Rough figures, taken from calculations and perturbed at random

| compound | space group | system | method | remark | result |
|---|---|---|---|---|---|
| monoclinic HfO<sub>2</sub> | P2<sub>1</sub>/c | Sc–Si complex (ScHf–SiHf) | approximate hybrid DFT (HSE06) | - | E<sub>bind</sub> (neutral pair from neutral constituents, energy cost of separating the pair) 0.72 eV |
| beta-Si<sub>3</sub>N<sub>4</sub> | - | Hf–Si complex (HfSi–SiN) | approximate hybrid DFT (HSE06) | - | E(+/0) - E<sub>VBM</sub> 3.24 eV |
| diamond cubic Si | - | Al–Sn complex (AlSi–SnSi) | approximate hybrid DFT (HSE06) | Al_Si–Sn_Si(0) may not be converged | E(0/-) - E<sub>VBM</sub> 0.06 eV |
| 4H-SiC | - | C–F complex (CSi–FC) | approximate hybrid DFT (HSE06) | - | E<sub>bind</sub> (C<sub>Si</sub><sup>0</sup> + F<sub>C</sub><sup>2+</sup> -> (C<sub>Si</sub>–F<sub>C</sub>)<sup>2+</sup>, energy cost of separating the pair) 1.86 eV |
| monoclinic Al<sub>2</sub>O<sub>3</sub> | C2/m | interstitial Sb (Sb<sub>i</sub>) diffusion, θ-phase, q = +5 | approximate DFT (r2SCAN) | - | migration energy (E<sub>m</sub>) parallel to [0 1 0] 2.73 eV |
| monoclinic HfZrO<sub>4</sub> | Pc | oxygen divacancy (VO–VO), atomically ordered alloy | approximate hybrid DFT (HSE06) | - | E<sub>bind</sub> (Fermi level at the host's own trapped hole's level, energy cost of separating the pair) -0.23 eV |
| wurtzite GaN | P63mc | Cd on Ga's site next to Mn on Ga's site | approximate hybrid DFT (HSE06) | - | E(0/-) - E<sub>VBM</sub> 1.02 eV |
| α-quartz SiO2 | P3221 | S on O's site | approximate hybrid DFT (HSE06) | at or just beyond a band edge in HSE06 | E(0/-) - E<sub>VBM</sub> 7.82 eV |
| monoclinic ZrO2 | P21/c | Sc on Zr's site next to Si on Zr's site | approximate hybrid DFT (HSE06) | the host may rearrange around Sc_Zr–Si_Zr(+1); the host may rearrange around Sc_Zr–Si_Zr(+2) | E(2+/+) - E<sub>VBM</sub> 0.31 eV |